At the ML-r²SCAN level, the (001) AlGaNa$_{2}$O$_{4}$ surface (space group No. 10) (from the bulk band edges) shows an ionization potential of 2.55 eV.

At the ML-r2SCAN+rVV10 with HSE06 band edges level, Y$_{2}$GeO$_{5}$(10-1) covered by Mo$_{2}$N(001) (remark: this method failed a lab check) shows an electron barrier of 1.43 eV.

At the ML-RPBE level, the (101) ZnCo$_{3}$V$_{2}$ surface (space group No. 123) shows an adsorption energy of H by RPBE of -0.67 eV.

At the ML model of a learned potential level, amorphous Si$_{0.78}$Ta$_{0.16}$Ti$_{0.06}$O$_{1.04}$N$_{0.693}$ shows a density of 3.65 g/cm³.

According to ML-r2SCAN+rVV10, Hg$_{4}$Ti$_{3}$B$_{4}$ (space group No. 164) has a predicted band gap of 0.00 eV.

According to ML-r2SCAN+rVV10, Rh(111) on Ta2O5(110) (B-type pentoxide structure) (remark: this method failed a lab check) has a work of separation of 1.41 J/m².

At the ML-r²SCAN level, GaBe$_{2}$GeSiN$_{5}$ (space group No. 21) shows an electronic permittivity of 4.83.

At the ML-r²SCAN level, amorphous Si$_{0.95}$Bi$_{0.05}$O$_{1.666}$N$_{0.206}$ (remark: a learned potential made the glass) shows a static dielectric constant of 4.75.

At the ML-r²SCAN level, LaPtAl3 (space group I4mm) shows a formation energy of -0.92 eV per atom.

At the ML-r²SCAN level, SrB5O7F3 (space group Imma) shows a hole mass of 4.4 m_e.

At the ML-r²SCAN level, TaLuRa$_{2}$O$_{6}$ (space group No. 225) shows a hole mass of 2.19 m_e.

According to ML-r²SCAN, ScCdSiO2 (space group Cmcm) has a formation energy of -2.14 eV per atom.